Properties predicted by machine learning.

ML-DFT-r2SCAN predicts that Ta2WCu2 in P4/mbm, No. 127 has a lowest plasma frequency of 3.06 eV.

ML-DFT-r2SCAN gives HfZnRh2 in P4/mmm, No. 123 a unscreened plasma energy of free electrons of 3.09 eV.

ML-r2SCAN+rVV10 gives a neutral In vacancy in Sc3InN in Pm-3m (In-rich) a unrelaxed formation energy of 4.75 eV.

ML-DFT-r2SCAN gives Mg4SnSb3 in Imm2, No. 44 a lowest plasmon of 13.9 eV.